# Approximate values from a learned model for known or invented materials (not first-principles results)

ML-r2SCAN run on Nb₅Os₅Rh₈Ti in P2₁ finished: intraband plasma frequency = 3.62 eV
ML-r2SCAN with HSE06 band edges run on NaS₃Ta in Cmcm, tantalum vacancy (V_Ta), in the growth limit that most favours this defect (remark: further charges may be stable) finished: defect formation energy at mid-gap = 2.46 eV
ML-r2SCAN run on AlNbRu₂ in P4/mmm, (001) surface plane finished: workfunction = 3.82 eV
ML-r2SCAN+rVV10 run on P3121 BeF2(10-10) on I4/mcm Ir3Si(101) (remark: this method failed a lab check) finished: interfacial work of separation = 1.12 J m⁻²
ML-r2SCAN+U run on BF₁₄PbPuYb in P2₁ finished: formation enthalpy = -3.28 eV per atom
ML-HSE06 with spin–orbit coupling run on Ge₀.₉₀₆₂₅Si₀.₀₉₃₇₅–Hg₀.₁₂₅Zn₀.₅₆₂₅Cd₀.₁₈₇₅Mg₀.₁₂₅Se heterointerface, (001) orientation, at the in-plane lattice constant of MgS₀.₄₃₇₅Se₀.₅₆₂₅ (remark: this method failed a lab check) finished: band offset CBM(Hg₀.₁₂₅Zn₀.₅₆₂₅Cd₀.₁₈₇₅Mg₀.₁₂₅Se) − CBM(Si₀.₀₉₃₇₅Ge₀.₉₀₆₂₅) = -0.11 eV
ML-LDA run on BaLuO₆ScZr in C2/m finished: shear modulus μ = 70 GPa
ML-r2SCAN run on orthorhombic indium molybdate finished: hole effective mass m_h* = 9.6 m0